Estimates for ideal, clean interfaces

formula, method, remark, result
rock-salt sodium iodide (100)/rhombohedral SrNiF6(11-20) interface, estimated r2SCAN+rVV10, -, work of separation per unit area 0.73 J m⁻²
indium(101) on beryllium aluminate (100), estimated r2SCAN+rVV10, this method failed a lab check: a work of adhesion's change between two substrates, interface separation energy 1.12 J m⁻²
I41/amd MoB(001) on P3121 IrGe4(10-10), estimated r2SCAN+rVV10, -, work of separation per unit area 2.62 J m⁻²
tetragonal tungsten disilicide (110)/tetragonal TaMoN(001) interface, estimated r2SCAN+rVV10, -, work of separation per unit area 2.1 J m⁻²
orthorhombic bismuth trifluoride (100)/orthorhombic BaCu2Se2(101) interface, estimated r2SCAN+rVV10, -, work of separation per unit area 1.13 J m⁻²
monoclinic Nb6C5(110)/rhombohedral RbHoS2(0001) interface, estimated r2SCAN+rVV10, this method failed a lab check: work of separation, work of separation per unit area 0.62 J m⁻²
CsCl-type PrHg(100)/bcc tungsten(110) interface, estimated r2SCAN+rVV10, -, work of separation per unit area 3.21 J m⁻²
Fm-3m NaBr(110) on Pnma GeSe(100), estimated r2SCAN+rVV10, -, work of separation per unit area 0.24 J m⁻²
monoclinic Pd7Se2(001)/hexagonal zirconium(0001) interface, estimated r2SCAN+rVV10, -, work of separation per unit area 4.16 J m⁻²
Fm-3m Fe3Al(100) on I4/mcm Fe2B(101), estimated r2SCAN+rVV10, -, work of separation per unit area 4.65 J m⁻²
aluminum(111) on strontium fluoride (111), estimated r2SCAN+rVV10, this method failed a lab check: a work of adhesion's change between two substrates, interface separation energy 0.43 J m⁻²
P63/mcm Sc5Si3(10-10) on P-62m CaP(10-10), estimated r2SCAN+rVV10, this method failed a lab check: work of separation, work of separation per unit area 2.39 J m⁻²